Predictions of a model fitted to DFT for materials that may not exist.

[ML-r2SCAN+rVV10 and HSE06] As₄Se₃ (Pnma): ion-clamped dielectric constant = 6.72
[ML-HSE06 hybrid DFT] CdMgO₂ (C2/c): ion-clamped dielectric constant = 3.94
[ML-HSE06 hybrid DFT] Be₂ZnTe₃ (Cc): ion-clamped dielectric constant = 7.02
[ML-r2SCAN meta-GGA] cubic perovskite CaRbF₃: ion-clamped dielectric constant = 2.05
[ML-r2SCAN and HSE06] Cd₂CuP₂O₈ (C2/m): ion-clamped dielectric constant = 3.01
[ML-r2SCAN meta-GGA] NaCaVCO6 (C2/c): ion-clamped dielectric constant = 2.94
[ML-r2SCAN meta-GGA] WTa₂O₈ (Cm): ion-clamped dielectric constant = 4.58
[ML-r2SCAN and r2SCAN+rVV10] NaCSO₃F₃ (R3̄): ion-clamped dielectric constant = 2.00
[ML-r2SCAN meta-GGA] InGd₃O₆ (Cmc2₁): ion-clamped dielectric constant = 4.29
[ML-r2SCAN meta-GGA] MgI (P3̄m1): ε_∞ (r2SCAN) = 4.44
[ML-r2SCAN meta-GGA] Ca₃BaGe₄S₄O₂₄ (P2₁/m): ε_∞ (r2SCAN) = 2.87
[ML-HSEsol] Be₂Ca₂SSe₃ (C2): ion-clamped dielectric constant = 5.00
[ML-r2SCAN meta-GGA] Cu₄Sb₃ScSe₈ (P1): ion-clamped dielectric constant = 15.5
[ML-r2SCAN+U and HSE06] Mn3CrO8 (P63mc): ion-clamped dielectric constant = 7.02
[ML-r2SCAN+U and HSE06] Ni31GeO32 (Pm-3m): ion-clamped dielectric constant = 5.44
[ML-r2SCAN+U and HSE06] UTl₂F₇ (C2/c): ion-clamped dielectric constant = 3.00